Surrogate-model predictions

formula, case, method, result
aluminium nitride, Mn-Mn pair (Mn_Al–Mn_i), ML-estimated HSE06, "pair binding energy (neutral defects, energy cost of separating the pair) 2.53 eV"
4H-carborundum, As-Pd pair (As_Si–Pd_C), ML-predicted HSE06, "pair binding energy (Fermi level at the conduction band minimum, energy cost of separating the pair) 1.65 eV"